Approximate values: calculated results with some random noise added.

In this work, the binding energy of the complex (energy released on pairing) for neutral pair from neutral constituents for P on Si's site next to interstitial H in 4H-SiC (P63mc) at the approximate HSE06 level is 2.4 eV.
Approximate HSE06 puts the binding energy of the complex (energy released on pairing) for neutral pair from neutral constituents for the (P(Te)–V(Te)) defect complex in zinc-blende ZnTe (remark: P_Te–v_Te can rearrange into a lower defect; v_Te can rearrange into a lower defect) at 0.53 eV.
The table lists the approximate HSE06 binding energy of the complex (energy released on pairing) for neutral pair from neutral constituents for the (Al(Ga)–Mg(Zn)) defect complex in monoclinic InGaZnO4 (P2/m, No. 10, alloy with ordered site occupancy) as 0.21 eV.
Our approximate HSE06 estimate of the binding energy of the complex (energy released on pairing) for neutral pair from neutral constituents for the (Mg(Ga)–V(Ga)) defect complex in wurtzite GaN (remark: the host may rearrange around Mg_Ga–v_Ga(0); Mg_Ga–v_Ga can rearrange into a lower defect) is 1.7 eV.
The entry for the (Mg(Si)–K(i)) defect complex in α-quartz SiO2 (remark: the host may rearrange around Mg_Si(0)) records the approximate HSE06 binding energy of the complex (energy released on pairing) for neutral pair from neutral constituents as about 7.0 eV.
This section concerns the (In(Si)–Na(i)) defect complex in diamond cubic Si (Fd-3m, No. 227), whose binding energy of the complex (energy released on pairing) for neutral pair from neutral constituents in approximate HSE06 is about 1.5 eV.
Next is Mg on Ti's site next to interstitial H in rutile TiO2 (P42/mnm) (remark: sensitive to the host's soft mode), where approximate HSE06 puts the binding energy of the complex (energy released on pairing) for neutral pair from neutral constituents at about 2.40 eV.
The approximate HSE06 binding energy of the complex (energy released on pairing) for neutral pair from neutral constituents for the (F(O)–Mg(Hf)) defect complex in o-HfO2 (Pca21, No. 29) (remark: the host may rearrange around Mg_Hf(0)) is 5.07 eV.
For Mg on Ga's site next to Si on Ga's site in zinc-blende GaAs (F-43m), the binding energy of the complex (energy released on pairing) for neutral pair from neutral constituents expected from approximate HSE06 is 1.5 eV.
If approximate HSE06 is used for P on Si's site next to a vacancy of Si in β-Si3N4 (P63/m) (remark: the host may rearrange around P_Si–v_Si(0); P_Si–v_Si can rearrange into a lower defect; v_Si can rearrange into a lower defect), the resulting binding energy of the complex (energy released on pairing) for neutral pair from neutral constituents is 5.8 eV.
